In place of calculations or measurements, all entries below give a machine-learned model's estimate of what the named method would yield. Some random noise has been added.

Entry for a layer of Cd(0001) on a substrate of polar orthorhombic hafnia-structured ZrO2(100) with F at a coverage of 0.45 ML sandwiched between them (remark: not checked against measurements): estimated r²SCAN relaxed work of adhesion = about 1.5 J m⁻².
The predicted complex binding energy (neutral pair from neutral constituents, positive means attraction) for the arsenic–selenium complex (As_O–Se_O) in rhombohedral perovskite LaAlO3, using estimated HSE06, is 1.34 eV.
In estimated r²SCAN, the bulk-to-interface transfer energy (dopant energy at the best interface site minus that in the semiconductor) associated with the Sb-on-Si substitution at the interface of Si(001) with an overlayer of a-Al2O3 (remark: an idealized interface; a learned potential made the glass) is -0.3 eV.
Modelling Ba(110) on TiN(110) with P at 1.33 monolayer coverage trapped beneath the film (remark: not checked against measurements) with estimated r²SCAN, one finds that the relaxed interfacial work of separation is about 0.9 J m⁻².
With exchange and correlation described by estimated HSE06, the binding energy (positive if they attract) (between neutral defects) for a pair made of C on the Hf site and a Zr interstitial defect (C_Hf–Zr_i) in m-HfO2 is about 5.0 eV.
Going by estimated HSE06, the pairing energy for neutral defects (isolated defects minus complex) for As on N's site next to interstitial Fe in wurtzite GaN (P63mc) should be about 1.3 eV.
